Estimates for ideal, clean interfaces

molybdenum dioxide (100) (tugarinovite type) covered by chromium(110) / estimated r2SCAN+rVV10 (remark: this method has passed no lab check, and failed one on pairs that react) / interfacial cleavage energy: 2.84 J/m^2
tetragonal palladium sulfide (001) with a cubic potassium zinc fluoride (100) overlayer / estimated r2SCAN+rVV10 / work of separation (WoS): 0.7 J/m^2